# Output of a DFT surrogate for materials that may not exist (not calculations)

compound; symmetry; system; functional; remark; result
Bi4 Ge3 O12; I-43d; Sn(Bi); ML-r2SCAN with HSE06 band edges; further charges may be stable; transition level above valence band (0/-1) 2.31 eV
I-doped Au at 600 K; -; -; ML-r2SCAN; -; free energy of segregation to grain boundaries -0.69 eV